Crystal, Symmetry, Theory, Remark, Result
CoMnO3, R-3, ML-PBEsol+U, -, ion-clamped dielectric constant 9.7
BaU2Tl2SnAs2O15, P1, ML-r2SCANh, -, estimated band gap 3.14 eV
amorphous Si₀.₇₈B₀.₂₂O₁.₀₅N₀.₅₆, -, ML-r2SCAN+rVV10, a learned potential made the glass, formation energy -2.13 eV/atom
amorphous Si38Ti31Zn31 oxide, -, ML-r2SCAN with HSE06's shift, a learned potential made the glass; this method failed a lab check, estimated Tauc-plot optical bandgap 4.44 eV